ML-r2SCAN+rVV10 gives the trigonal boria-structured B₂O₃(011̄1)–Nb(110) interface (remark: this method failed a lab check) a work of separation of 0.9 J/m².

ML-r2SCAN+rVV10 predicts that the B-terminated aluminium diboride-structured NbB₂(0001)–Cu(111) interface (remark: this method failed a lab check) has a work of separation of 3.5 J/m².

ML-r2SCAN+rVV10 predicts that the ζ-Fe2N-structured V₂C(111)–Tl(0001) interface (remark: this method failed a lab check) has a work of separation of 1.9 J/m².

ML-r2SCAN+rVV10 gives Cr(110) on Ca-ended CaZrO3(010) (orthorhombic perovskite structure) (remark: this method failed a lab check) a work of separation of 1.4 J/m².

ML-r2SCAN+rVV10 gives the W5Si3-structured W₅Si₃(101)–Pb(111) interface (remark: this method failed a lab check) a work of separation of 1.8 J/m².

ML-r2SCAN+rVV10 predicts that the rock salt-structured VC(110)–NiAl(110) interface (remark: this method failed a lab check) has a work of separation of 3.9 J/m².

ML-r2SCAN+rVV10 gives the TaN-terminated ε-Fe2N-structured Ta₂N(101̄1)–Pd(111) interface (remark: this method failed a lab check) a work of separation of 3.5 J/m².

ML-r2SCAN+rVV10 gives the litharge-structured SnO(001)–NiAl(110) interface (remark: this method failed a lab check) a work of separation of 1.0 J/m².

ML-r2SCAN+rVV10 predicts that the C49-structured HfSi₂(101)–La(001) interface (remark: this method failed a lab check) has a work of separation of 2.8 J/m².

ML-r2SCAN+rVV10 predicts that the antifluorite-structured Li₂O(111)–Ag(111) interface (remark: this method failed a lab check) has a work of separation of 0.6 J/m².

ML-r2SCAN+rVV10 predicts that the C(0001) (graphite type)–Ru(0001) interface (remark: this method failed a lab check) has a work of separation of 0.9 J/m².

ML-r2SCAN+rVV10 predicts that Na(110) on ZrO2(101) (tetragonal zirconia structure) (remark: this method failed a lab check) has a work of separation of 0.6 J/m².

ML-r2SCAN+rVV10 predicts that the calcite-structured MgCO₃(101̄4)–TiN(001) interface (remark: this method failed a lab check) has a work of separation of 0.5 J/m².

ML-r2SCAN+rVV10 gives the cuprite-structured Cu₂O(111)–Ag(111) interface (remark: this method failed a lab check) a work of separation of 1.6 J/m².

ML-r2SCAN+rVV10 predicts that the B-type pentoxide-structured Ta₂O₅(111)–Ni(001) interface (remark: this method failed a lab check) has a work of separation of 1.5 J/m².

ML-r2SCAN+rVV10 gives Zr(0001) on Si-ended W5Si3(110) (W5Si3 structure) (remark: this method failed a lab check) a work of separation of 4.0 J/m².

ML-r2SCAN+rVV10 predicts that the thortveitite-structured Sc₂Si₂O₇(110)–RuAl(110) interface (remark: this method failed a lab check) has a work of separation of 1.0 J/m².

ML-r2SCAN+rVV10 gives the fluorite-structured ThO₂(111)–CoAl(110) interface (remark: this method failed a lab check) a work of separation of 1.1 J/m².

ML-r2SCAN+rVV10 gives the Ga₂O₃(100) (β-gallia type)–Na(110) interface (remark: this method failed a lab check) a work of separation of 0.7 J/m².

ML-r2SCAN+rVV10 gives the berlinite-structured GaPO₄(011̄2)–Cu₃Au(111) interface (remark: this method failed a lab check) a work of separation of 0.8 J/m².

ML-r2SCAN+rVV10 predicts that the fluorite-structured CeO₂(110)–Ti(0001) interface (remark: this method failed a lab check) has a work of separation of 3.6 J/m².

ML-r2SCAN+rVV10 predicts that the rock salt-structured BaO(110)–Pb(001) interface (remark: this method failed a lab check) has a work of separation of 0.8 J/m².

ML-r2SCAN+rVV10 gives the fluorite-structured BaF₂(110)–CuZn(110) interface (remark: this method failed a lab check) a work of separation of 0.4 J/m².

ML-r2SCAN+rVV10 predicts that the WSi-terminated W5Si3-structured W₅Si₃(110)–Pd(111) interface (remark: this method failed a lab check) has a work of separation of 4.9 J/m².